# Machine-learning estimates

ML-r2SCAN+rVV10 gives a two-layer FeS slab (remark: this method failed a lab check) a work of separation of 0.33 J/m². ML-r2SCAN+rVV10 gives triclinic BPTeSe₃ (space group P1) (remark: without LO-TO splitting) a highest zone-center phonon of 669 cm-1. an ML model of a dielectric-dependent hybrid+SOC gives the Sr₀.₅Pb₀.₅Hf₀.₂₅Ti₀.₇₅O₃/NaNbO₃ interface, (001) orientation, at the in-plane lattice constant of SrTiO₃ (remark: this method failed a lab check) an electron barrier from the first layer into the second of -0.3 eV. ML-r2SCAN+rVV10 gives the (112) surface plane of orthorhombic BePb₂₆S₂₇ (space group Imm2) a surface energy of 0.4 J/m2.